Values estimated by a neural network for known or invented materials (not simulated directly):

formula  space group  case  functional  remark  result
amorphous La49Zr37Mo14 oxide  -  -  ML-r2SCAN+rVV10  a learned potential made the glass  per-atom formation energy -3.51 eV/atom
C<sub>7</sub>H<sub>9</sub>NO<sub>4</sub>S  P-1  -  ML-r2SCAN+rVV10  -  hole mass 7.8 m_e
praseodymium copper sulfide (Pr<sub>4</sub>CuS<sub>3</sub>)  I4/mmm  (001) surface  ML-RPBE  -  energy of adsorption of OOH (GGA-RPBE) 2.32 eV
Fd-3m Ge(110) on I-42m Cu2CdGeSe4(001)  -  -  ML-r2SCAN+rVV10 with HSE06 band edges  -  band offset VBM(Ge) − VBM(Cu<sub>2</sub>CdGeSe<sub>4</sub>) 0.54 eV
fcc Rh  -  nickel dissolved at low concentration  ML-r2SCAN  -  solution energy relative to the elemental solute 0.16 eV
intermetallic Ca<sub>2</sub>MgAu<sub>2</sub> (001)  C2/m  -  ML-PBEsol  -  vacuum work function 2.99 eV
Ba6TiMn2O9F6  P21  at 300 K  ML-r2SCAN  -  isotope-pure lattice thermal conductivity (LTC) 1.23 W/m-K
gallium tantalum oxide (GaTaO<sub>4</sub>)  P2/c  -  ML-r2SCAN  -  optical dielectric constant 4.61
SrYGaO4  Pnma  (102) surface, from the bulk band edges  ML-r2SCAN  -  IP 6.02 eV
CdKGeAs2  P-1, no. 2  -  ML-r2SCAN  -  mean κ<sub>lat</sub> at 300 K with no phonon–isotope scattering (r2SCAN phonon BTE) 1.36 W/m-K
tantalum molybdenum oxide (Ta<sub>2</sub>MoO<sub>7</sub>)  C2/c  (010) surface  an ML model of the study of adsorption in HSE06 (starting from r2SCAN's structures)  -  E<sub>ads</sub> of OH (HSE06) -0.55 eV
ordered ZnSe<sub>0.875</sub>S<sub>0.125</sub>  F-43m  F-on-Se substitution (FSe)  an ML model of the study of a defect (r2SCAN, against HSE06's band edges, with one trapped carrier's self-interaction removed)  further charges may be stable  defect formation energy at mid-gap under the most favorable growth conditions 1.01 eV